Machine-learning estimates, not calculations

Formula; Symmetry; Case; Functional; Result
CaF2; Fm-3m; Si on Ca's site next to interstitial Na; estimated HSE06; binding energy (energy cost of separating the pair) for (Si_Ca-Na_i)[+3] from Si_Ca[+2] + Na_i[+1] -0.2 eV
monoclinic HfO2; No. 14; Nb_Hf–Re_Hf; ML-predicted HSE06; binding energy (energy cost of separating the pair) for (Nb_Hf-Re_Hf)[+3] from Nb_Hf[+1] + Re_Hf[+2] -0.32 eV
h-BN; P63/mmc; Cu on B's site next to Ga on B's site; surrogate HSE06; binding energy (energy cost of separating the pair) for (Cu_B-Ga_B)[-2] from Cu_B[-2] + Ga_B[0] 0.12 eV
monoclinic ZrO2; No. 14; Ba_Zr–Ta_Zr; estimated HSE06; binding energy (energy cost of separating the pair) for (Ba_Zr-Ta_Zr)[-1] from Ba_Zr[-2] + Ta_Zr[+1] 0.54 eV
hafnon (HfSiO4); -; Sn_Si–K_i; ML-estimated HSE06; binding energy (energy cost of separating the pair) for neutral pair from neutral constituents 1.41 eV
cubic Y₂O₃; -; Mn atom occupying an Y lattice site adjacent to a Si atom occupying an Y lattice site; estimated HSE06; binding energy (energy cost of separating the pair) for (Mn_Y-Si_Y)[+3] from Mn_Y[+1] + Si_Y[+2] 0.3 eV
rhombohedral LaAlO3; R-3c; Sb on Al's site next to a vacancy of La; ML-predicted HSE06; binding energy (energy cost of separating the pair) for Fermi energy at mid-gap 1.2 eV
anatase TiO2; No. 141; F_i–Ni_i; estimated HSE06; binding energy (energy cost of separating the pair) for Fermi energy at the conduction band edge 0.32 eV